These calculated values have been blurred a little, so none is exact.

Q: What is the approximate HSE06 hybrid DFT metastable transition level above valence band (-2/-3) for the (C_Si + F_C) complex in 4H-silicon carbide? A: 2.92 eV.
We consider the (C_N + Sc_Ga) complex in wurtzite gallium nitride (P63mc), for which the approximate r2SCAN meta-GGA lowest energy found relative to the nearest pair (charge -1, 3.74 Å apart) is -0.53 eV.
The value we adopt for the approximate r2SCAN+rVV10 with HSE06 band edges electron barrier of Ba(110) on top of LaAlO3(11−20) is 0.33 eV.
Here the top of the highest hop in which the guest moves for vacancy-mediated P diffusion on the N sublattice in hexagonal boron nitride (P63/mmc, q=+1) is given by approximate HSE06 hybrid DFT as about 4.44 eV.
In the case of F on O's site next to Ti on Al's site in α-Al2O3 (R-3c), the transition level above valence band (+1/0) from approximate r2SCAN meta-GGA is about 5.21 eV.
Turning to a-Ti0.50Si0.50/Si interface model 19 with S_Si in plane 2 (site 1, 4 Si in the first shell), the approximate HSE06 + spin-orbit coupling shift of the electron barrier amounts to about -0.38 eV.
The approximate HSE06 + spin-orbit coupling data give the segregation energy from the bulk for wide model 3 of the a-Ti0.50(Si,Ge)0.50/Si0.5Ge0.5 interface with Ga_Ge in plane 5 (site 8, first shell of 1 Ge and 3 Si) as about -0.3 eV.
